Surrogate-model predictions for materials that may not exist (not first-principles results)

[ML-r2SCAN+rVV10] PtCuSe3 [C2/m], Se/Cu site exchange, charge: 0: antisite pair formation energy (nearby sites) = 2.13 eV
[ML-r²SCAN] CoFeSi [Pnma], Co/Fe site exchange, charge: 0: antisite pair formation energy (nearby sites) = 0.12 eV
[ML-r²SCAN] Pb2Bi2O7 [Ima2], O and Bi on each other's sites, charge: 0: antisite pair formation energy (nearby sites) = 4.45 eV
[ML-r²SCAN] Nb2Te5 [P2_1/m], Te/Nb site exchange, charge: 0: antisite pair formation energy (nearby sites) = 3.25 eV
[ML-r²SCAN] Pt2SrSi2 [I4/mmm], Pt/Si site exchange, charge: 0: antisite pair formation energy (nearby sites) = 1.31 eV
[ML-r2SCAN+rVV10] BiTi4Sb [Cmmm], Sb/Bi site exchange, charge: 0: antisite pair formation energy (nearby sites) = 0.01 eV
[ML-r²SCAN] Pt3Nb2S8 [Pbam], Pt/Nb site exchange, charge: 0: antisite pair formation energy (nearby sites) = 2.87 eV
[ML-r²SCAN] AgPd7 [Fm-3m], Ag/Pd site exchange, charge: 0: antisite pair formation energy (nearby sites) = -0.04 eV
[ML-r²SCAN] TaTi7C8 [Fm-3m], Ta/Ti site exchange, charge: 0: antisite pair formation energy (nearby sites) = 0.05 eV
[ML-r²SCAN] Zn2Ni4Ca [I4/mcm], Ni/Zn site exchange, charge: 0: antisite pair formation energy (nearby sites) = 0.41 eV
[ML-r²SCAN] ZnCaSi [Pnma], Ca/Zn site exchange, charge: 0: antisite pair formation energy (nearby sites) = 2.38 eV
[ML-r²SCAN] CuPt3Ta [P-42m], Ta/Pt site exchange, charge: 0: antisite pair formation energy (nearby sites) = 1.99 eV